Mg₀.₅₆₂₅Hg₀.₄₃₇₅S–Ga₀.₆₂₅In₀.₃₇₅P heterointerface on Hg₀.₄₃₇₅Mg₀.₅₆₂₅S(110) | ML-HSE06 with spin–orbit coupling (remark: this method failed a lab check) | Ev(Hg₀.₄₃₇₅Mg₀.₅₆₂₅S) - Ev(In₀.₃₇₅Ga₀.₆₂₅P) -1.09 eV
InP₀.₆₈₇₅As₀.₃₁₂₅–In₀.₆₂₅Al₀.₂₅Ga₀.₁₂₅As₀.₆₈₇₅Sb₀.₃₁₂₅ heterointerface on InAs(001) | ML-HSE06 with spin–orbit coupling (remark: this method failed a lab check) | Ev(InAs₀.₃₁₂₅P₀.₆₈₇₅) - Ev(In₀.₆₂₅Al₀.₂₅Ga₀.₁₂₅As₀.₆₈₇₅Sb₀.₃₁₂₅) -0.33 eV
GaSb–GaSb₀.₈₇₅As₀.₁₂₅ heterointerface on InP(001) | ML-HSE06 with spin–orbit coupling (remark: this method failed a lab check) | Ev(GaSb) - Ev(GaAs₀.₁₂₅Sb₀.₈₇₅) 0.10 eV
Ga₀.₂₅In₀.₇₅As–Ga₀.₁₂₅In₀.₈₇₅P heterointerface on GaSb(001) | ML-HSE06 with spin–orbit coupling (remark: this method failed a lab check) | Ev(In₀.₇₅Ga₀.₂₅As) - Ev(In₀.₈₇₅Ga₀.₁₂₅P) 0.25 eV
In0.25Al0.75As/In0.5625Al0.4375As0.25P0.75 on InP(110) | ML-HSE06 with spin–orbit coupling (remark: this method failed a lab check) | Ev(In₀.₂₅Al₀.₇₅As) - Ev(In₀.₅₆₂₅Al₀.₄₃₇₅As₀.₂₅P₀.₇₅) 0.15 eV
Al0.25Ga0.75As/In0.25Al0.75As on InP(001) | ML-HSE06 with spin–orbit coupling (remark: this method failed a lab check) | Ev(Al₀.₂₅Ga₀.₇₅As) - Ev(In₀.₂₅Al₀.₇₅As) 0.37 eV
ZnTe₀.₄₃₇₅Se₀.₅₆₂₅–In₀.₈₁₂₅Ga₀.₁₈₇₅As₀.₇₅P₀.₂₅ heterointerface on InP(001) | ML-HSE06 with spin–orbit coupling (remark: this method failed a lab check) | Ev(ZnSe₀.₅₆₂₅Te₀.₄₃₇₅) - Ev(In₀.₈₁₂₅Ga₀.₁₈₇₅As₀.₇₅P₀.₂₅) -0.33 eV
Ge/In0.4375Al0.5625As on Si0.25Ge0.75(001) | ML-HSE06 with spin–orbit coupling (remark: this method failed a lab check) | Ev(Ge) - Ev(In₀.₄₃₇₅Al₀.₅₆₂₅As) 0.74 eV
Si0.125Ge0.875/In0.4375Ga0.5625P on Si0.75Ge0.25(001) | ML-HSE06 with spin–orbit coupling (remark: this method failed a lab check) | Ev(Si₀.₁₂₅Ge₀.₈₇₅) - Ev(In₀.₄₃₇₅Ga₀.₅₆₂₅P) 0.90 eV
Cd₀.₆₂₅Mg₀.₃₇₅S₀.₅Se₀.₅–Mg₀.₅Zn₀.₅Te heterointerface on In₀.₃₇₅Al₀.₆₂₅Sb(001) | ML-HSE06 with spin–orbit coupling (remark: this method failed a lab check) | Ev(Cd₀.₆₂₅Mg₀.₃₇₅S₀.₅Se₀.₅) - Ev(Zn₀.₅Mg₀.₅Te) -0.74 eV
GaSb₀.₂₅As₀.₇₅–Al₀.₅In₀.₅P heterointerface on In₀.₂₅Al₀.₇₅As(001) | ML-HSE06 with spin–orbit coupling (remark: this method failed a lab check) | Ev(GaAs₀.₇₅Sb₀.₂₅) - Ev(In₀.₅Al₀.₅P) 0.95 eV
Hg0.6875Mg0.3125Se/In0.5625Ga0.4375As0.125P0.25Sb0.625 on GaAs0.5Sb0.5(001) | ML-HSE06 with spin–orbit coupling (remark: this method failed a lab check) | Ev(Hg₀.₆₈₇₅Mg₀.₃₁₂₅Se) - Ev(In₀.₅₆₂₅Ga₀.₄₃₇₅As₀.₁₂₅P₀.₂₅Sb₀.₆₂₅) -1.01 eV
InAs–In₀.₃₁₂₅Al₀.₁₂₅Ga₀.₅₆₂₅P heterointerface on InP(001) | ML-HSE06 with spin–orbit coupling (remark: this method failed a lab check) | Ev(InAs) - Ev(In₀.₃₁₂₅Al₀.₁₂₅Ga₀.₅₆₂₅P) 0.38 eV
GaSb₀.₇₅As₀.₂₅–In₀.₈₇₅Ga₀.₁₂₅As₀.₆₈₇₅P₀.₃₁₂₅ heterointerface on InP(001) | ML-HSE06 with spin–orbit coupling (remark: this method failed a lab check) | Ev(GaAs₀.₂₅Sb₀.₇₅) - Ev(In₀.₈₇₅Ga₀.₁₂₅As₀.₆₈₇₅P₀.₃₁₂₅) 0.67 eV
Al₀.₉₃₇₅Ga₀.₀₆₂₅As₀.₁₂₅Sb₀.₈₇₅–In₀.₃₇₅Ga₀.₆₂₅As₀.₃₁₂₅Sb₀.₆₈₇₅ heterointerface on GaSb(001) | ML-HSE06 with spin–orbit coupling (remark: this method failed a lab check) | Ev(Al₀.₉₃₇₅Ga₀.₀₆₂₅As₀.₁₂₅Sb₀.₈₇₅) - Ev(In₀.₃₇₅Ga₀.₆₂₅As₀.₃₁₂₅Sb₀.₆₈₇₅) -0.36 eV
AlSb–GaSb₀.₄₃₇₅As₀.₅₆₂₅ heterointerface on GaSb(001) | ML-HSE06 with spin–orbit coupling (remark: this method failed a lab check) | Ev(AlSb) - Ev(GaAs₀.₅₆₂₅Sb₀.₄₃₇₅) -0.32 eV
InP–In₀.₃₇₅Al₀.₅Ga₀.₁₂₅As heterointerface on In₀.₂₅Ga₀.₇₅As(001) | ML-HSE06 with spin–orbit coupling (remark: this method failed a lab check) | Ev(InP) - Ev(In₀.₃₇₅Al₀.₅Ga₀.₁₂₅As) -0.15 eV
Al₀.₂₅In₀.₇₅As–Zn₀.₁₈₇₅Cd₀.₅Mg₀.₃₁₂₅S₀.₄₃₇₅Se₀.₅₆₂₅ heterointerface on InP(001) | ML-HSE06 with spin–orbit coupling (remark: this method failed a lab check) | Ev(In₀.₇₅Al₀.₂₅As) - Ev(Zn₀.₁₈₇₅Cd₀.₅Mg₀.₃₁₂₅S₀.₄₃₇₅Se₀.₅₆₂₅) 1.26 eV
GaAs–Al₀.₆₂₅Ga₀.₃₇₅As₀.₆₂₅P₀.₃₇₅ heterointerface on AlAs(110) | ML-HSE06 with spin–orbit coupling (remark: this method failed a lab check) | Ev(GaAs) - Ev(Al₀.₆₂₅Ga₀.₃₇₅As₀.₆₂₅P₀.₃₇₅) 0.48 eV
In0.4375Ga0.5625Sb/MgS0.3125Se0.6875 on GaSb(001) | ML-HSE06 with spin–orbit coupling (remark: this method failed a lab check) | Ev(In₀.₄₃₇₅Ga₀.₅₆₂₅Sb) - Ev(MgS₀.₃₁₂₅Se₀.₆₈₇₅) 2.43 eV
In0.8125Ga0.1875As0.6875Sb0.3125/InAs0.75P0.25 on GaSb(001) | ML-HSE06 with spin–orbit coupling (remark: this method failed a lab check) | Ev(In₀.₈₁₂₅Ga₀.₁₈₇₅As₀.₆₈₇₅Sb₀.₃₁₂₅) - Ev(InAs₀.₇₅P₀.₂₅) 0.34 eV
In₀.₀₆₂₅Ga₀.₉₃₇₅As₀.₅₆₂₅Sb₀.₄₃₇₅–GaAs heterointerface on Ge(110) | ML-HSE06 with spin–orbit coupling (remark: this method failed a lab check) | Ev(In₀.₀₆₂₅Ga₀.₉₃₇₅As₀.₅₆₂₅Sb₀.₄₃₇₅) - Ev(GaAs) 0.66 eV
In₀.₉₃₇₅Al₀.₀₆₂₅As₀.₈₇₅Sb₀.₁₂₅–Ga₀.₉₃₇₅Al₀.₀₆₂₅Sb heterointerface on In₀.₈₇₅Al₀.₁₂₅As(001) | ML-HSE06 with spin–orbit coupling (remark: this method failed a lab check) | Ev(In₀.₉₃₇₅Al₀.₀₆₂₅As₀.₈₇₅Sb₀.₁₂₅) - Ev(Al₀.₀₆₂₅Ga₀.₉₃₇₅Sb) -0.48 eV
Ga₀.₅₆₂₅In₀.₄₃₇₅As–In₀.₃₇₅Al₀.₆₂₅As₀.₉₃₇₅P₀.₀₆₂₅ heterointerface on Hg₀.₀₆₂₅Cd₀.₉₃₇₅Se(110) | ML-HSE06 with spin–orbit coupling (remark: this method failed a lab check) | Ev(In₀.₄₃₇₅Ga₀.₅₆₂₅As) - Ev(In₀.₃₇₅Al₀.₆₂₅As₀.₉₃₇₅P₀.₀₆₂₅) 0.27 eV